Surrogate-model predictions

ML-estimated r2SCAN+rVV10 predicts that the interface between rhodium(111) and C40-type vanadium disilicide (11−21) (remark: this method has passed no lab check, and failed one on pairs that react) has an ideal work of separation of 5.14 J m-2.

ML-estimated r2SCAN+rVV10 predicts that Fm-3m lanthanum(110) on I4/mcm Ir3Si(110) has an ideal work of separation of 4.48 J m-2.

ML-estimated r2SCAN+rVV10 gives the interface between cerium(001) and Ca-terminated orthorhombic perovskite-type calcium zirconate (010) (remark: this method failed a lab check: a work of adhesion's change between two substrates) an ideal work of separation of 1.36 J m-2.

ML-estimated r2SCAN+rVV10 predicts that I-42d CuPN2(101) on P4/nmm calcium hydride iodide (001) has an ideal work of separation of 0.44 J m-2.

ML-estimated r2SCAN+rVV10 gives Fd-3m LaPt2(110) on Ibam silicon disulfide (010) (remark: this method failed a lab check: work of separation) an ideal work of separation of 0.76 J m-2.

ML-estimated r2SCAN+rVV10 gives Fm-3m Th(111) on Fm-3m PaN(100) an ideal work of separation of 2.24 J m-2.

ML-estimated r2SCAN+rVV10 gives Pm-3n V3Sb(111) on Fm-3m silver(100) an ideal work of separation of 2.38 J m-2.

ML-estimated r2SCAN+rVV10 gives the interface between cobalt(0001) and niobium monoxide-type niobium monoxide (110) (remark: this method has passed no lab check, and failed one on pairs that react) an ideal work of separation of 3.27 J m-2.

ML-estimated r2SCAN+rVV10 gives Fm-3m cobalt disilicide (111) on Cc Cu2SiSe3(010) (remark: this method failed a lab check: work of separation) an ideal work of separation of 1.23 J m-2.

ML-estimated r2SCAN+rVV10 gives Pm-3n trivanadium silicide (110) on Fm-3m sodium sulfide (110) (remark: this method failed a lab check: work of separation) an ideal work of separation of 1.54 J m-2.

ML-estimated r2SCAN+rVV10 predicts that Pnma platinum silicide (100) on P-3m1 Mg3Nb6O11(0001) (remark: this method failed a lab check: work of separation) has an ideal work of separation of 1.84 J m-2.

ML-estimated r2SCAN+rVV10 gives I4/mcm Zr2Si(211) on P-6m2 ZrTe(10-10) an ideal work of separation of 1.48 J m-2.

ML-estimated r2SCAN+rVV10 predicts that Fm-3m Co2MnSi(110) on Pm-3n Mo3Ga(110) has an ideal work of separation of 4.51 J m-2.

ML-estimated r2SCAN+rVV10 gives Fm-3m zirconia(111) on R-3m KLaO2(0001) an ideal work of separation of 0.36 J m-2.

ML-estimated r2SCAN+rVV10 gives Fm-3m scandium monoselenide (100) on Pm-3m Cu3Au(111) an ideal work of separation of 1.62 J m-2.

ML-estimated r2SCAN+rVV10 gives Cmcm TiSi2(010) on Cmcm CsCuO(110) (remark: this method failed a lab check: work of separation) an ideal work of separation of 0.52 J m-2.

ML-estimated r2SCAN+rVV10 predicts that R-3m RbLuSe2(0001) on Cmc21 Cs2Se3(110) has an ideal work of separation of 0.42 J m-2.

ML-estimated r2SCAN+rVV10 gives Fm-3m rubidium sulfide (111) on R-3c rhodium trifluoride (01-12) an ideal work of separation of 0.95 J m-2.

ML-estimated r2SCAN+rVV10 predicts that Pm-3m TbMg(100) on Pm-3m LaZn(110) has an ideal work of separation of 2.01 J m-2.

ML-estimated r2SCAN+rVV10 gives Fd-3m PrMg2(100) on Pnma titanium monoboride (001) an ideal work of separation of 3.6 J m-2.

ML-estimated r2SCAN+rVV10 gives Pm-3m TiRe(110) on I41/amd dimolybdenum nitride (001) an ideal work of separation of 4.65 J m-2.

ML-estimated r2SCAN+rVV10 gives Fd-3m silicon(110) on Pm-3m cesium lead chloride (100) an ideal work of separation of 0.83 J m-2.

ML-estimated r2SCAN+rVV10 predicts that P-3m1 titanium disulfide (0001) on Fm-3m cadmium fluoride (111) has an ideal work of separation of 0.3 J m-2.

ML-estimated r2SCAN+rVV10 predicts that Pm-3m PrMg(110) on P42/mnm dititanium nitride (111) has an ideal work of separation of 2.43 J m-2.